Surrogate-model predictions

Formula  Functional  Remark  Result
Mg2NF(001) grown on YSF(0001)  ML-estimated r2SCAN+rVV10  -  interface separation energy 1.1 J/m^2
Ca(001) on Mo2N(101) (anti-anatase structure)  ML-estimated r2SCAN+rVV10  this method has passed no lab check, and failed one on pairs that react  work of interfacial separation per unit area 2.61 J/m^2
Ag(100) grown on BaZnOS(010)  ML-estimated r2SCAN+rVV10  this method failed a lab check: work of separation  interface separation energy 0.74 J/m^2
RuO2(101) grown on Mg3Sb2(0001)  ML-estimated r2SCAN+rVV10  this method failed a lab check: work of separation  interface separation energy 1.71 J/m^2
IrO2(101) grown on BaGeO3(001)  ML-estimated r2SCAN+rVV10  this method failed a lab check: work of separation  interface separation energy 1.32 J/m^2
Cmmm Ta5B6(010) on Fm-3m LiH(100)  ML-estimated r2SCAN+rVV10  this method failed a lab check: work of separation  interface separation energy 1.42 J/m^2
Ni3Sn4(100) grown on Be(10-11)  ML-estimated r2SCAN+rVV10  -  interface separation energy 2.72 J/m^2
Cu6Sn5(001) grown on FeP2(010)  ML-estimated r2SCAN+rVV10  this method failed a lab check: work of separation  interface separation energy 1.72 J/m^2
ZrNi3(10-10) grown on SrMg(100)  ML-estimated r2SCAN+rVV10  -  interface separation energy 2.77 J/m^2
Cr2AlC(0001) grown on WSi2(101)  ML-estimated r2SCAN+rVV10  -  interface separation energy 4.66 J/m^2
LiGa(100) grown on Cu2O(111)  ML-estimated r2SCAN+rVV10  this method failed a lab check: work of separation  interface separation energy 1.78 J/m^2
W5Si3(101) grown on ScB2(0001)  ML-estimated r2SCAN+rVV10  -  interface separation energy 5.08 J/m^2
V3Si(110) grown on Pt(111)  ML-estimated r2SCAN+rVV10  -  interface separation energy 6.05 J/m^2
NbIr3(100) grown on InAs(100)  ML-estimated r2SCAN+rVV10  this method failed a lab check: work of separation  interface separation energy 3.53 J/m^2
ZrSi2(001) grown on TiRu(110)  ML-estimated r2SCAN+rVV10  -  interface separation energy 3.9 J/m^2
P6422 TaSi2(10-10) on Fm-3m CaTe(100)  ML-estimated r2SCAN+rVV10  this method failed a lab check: work of separation  interface separation energy 1.04 J/m^2
KYS2(0001) grown on GaAs(111)B  ML-estimated r2SCAN+rVV10  -  interface separation energy 0.65 J/m^2
Pm-3m CoGa(110) on P4132 Mo3Al2C(110)  ML-estimated r2SCAN+rVV10  -  interface separation energy 3.49 J/m^2
SrMg(111) grown on AuZn(111)  ML-estimated r2SCAN+rVV10  -  interface separation energy 2.7 J/m^2
CoB(001) grown on Cu3PSe4(110)  ML-estimated r2SCAN+rVV10  this method failed a lab check: work of separation  interface separation energy 2.14 J/m^2
LiPd(10-10) grown on Li2CeP2(0001)  ML-estimated r2SCAN+rVV10  this method failed a lab check: work of separation  interface separation energy 1.63 J/m^2
LaScO3(001) covered by Zn(0001)  ML-estimated r2SCAN+rVV10  this method failed a lab check: a work of adhesion's change between two substrates  work of interfacial separation per unit area 0.87 J/m^2
YAg(110) grown on t-HfO2(001)  ML-estimated r2SCAN+rVV10  this method failed a lab check: work of separation  interface separation energy 1.87 J/m^2
NaRhO2(0001) grown on PbO(100)  ML-estimated r2SCAN+rVV10  -  interface separation energy 0.49 J/m^2